Machine-learning estimates, not calculations

Task: estimate the surrogate r²SCAN+rVV10 result for Pm(0001)/hafnium nitride (100).
Answer: interfacial work of separation 2.1 J m⁻²

Q: What does surrogate r²SCAN+rVV10 give for sodium(110)/NaErS$_2$(0001) (remark: this method failed a lab check: work of separation)?
A: The interfacial work of separation is 0.6 J m⁻².

Q: What does surrogate r²SCAN+rVV10 give for barium calcium tungstate (112)/boron subarsenide (10$\bar{1}$1)?
A: The interfacial work of separation is 2.3 J m⁻².

Q: What does surrogate r²SCAN+rVV10 give for TiTc(111)/zirconium diselenide (0001) (remark: this method failed a lab check: work of separation)?
A: The interfacial work of separation is 1.8 J m⁻².

Task: estimate the surrogate r²SCAN+rVV10 result for lanthanum scandate (100) with a lanthanum(111) overlayer (remark: this method failed a lab check: a work of adhesion's change between two substrates).
Answer: interfacial work of separation 1.6 J m⁻²

Task: estimate the surrogate r²SCAN+rVV10 result for diiron boride (211)/AlB2-type yttrium disilicide (10$\bar{1}$1).
Answer: interfacial work of separation 2.7 J m⁻²

Task: estimate the surrogate r²SCAN+rVV10 result for Hf$_2$Ge(211)/BaNb$_4$O$_6$(100).
Answer: interfacial work of separation 2.8 J m⁻²

Task: estimate the surrogate r²SCAN+rVV10 result for Ta$_3$Al$_2$C(110)/LaPb$_3$(110).
Answer: interfacial work of separation 2.3 J m⁻²

Q: What does surrogate r²SCAN+rVV10 give for Pm-3m NdHg(110) on Fm-3m Al(100)?
A: The interfacial work of separation is 2 J m⁻².

Q: What does surrogate r²SCAN+rVV10 give for P63/mmc Os(0001) on Pnma TiSi(210)?
A: The interfacial work of separation is 4.6 J m⁻².

Q: What does surrogate r²SCAN+rVV10 give for Mo$_3$Te$_4$(01$\bar{1}$2)/nickel arsenide (10$\bar{1}$0)?
A: The interfacial work of separation is 0.8 J m⁻².

Task: estimate the surrogate r²SCAN+rVV10 result for nickel monosilicide (001)/SrCeN$_2$(10$\bar{1}$4) (remark: this method failed a lab check: work of separation).
Answer: interfacial work of separation 2 J m⁻²

Q: What does surrogate r²SCAN+rVV10 give for barium molybdate (001)/silver zinc tin sulfide (001)?
A: The interfacial work of separation is 0.5 J m⁻².

Task: estimate the surrogate r²SCAN+rVV10 result for vanadium(110)/silver copper sulfide (010) (remark: this method failed a lab check: work of separation).
Answer: interfacial work of separation 3.5 J m⁻²

Task: estimate the surrogate r²SCAN+rVV10 result for TaIr$_3$(100)/zinc telluride (100) (remark: this method failed a lab check: work of separation).
Answer: interfacial work of separation 2.6 J m⁻²

Q: What does surrogate r²SCAN+rVV10 give for calcium hydride bromide (001)/lanthanum ferrite (100)?
A: The interfacial work of separation is 0.3 J m⁻².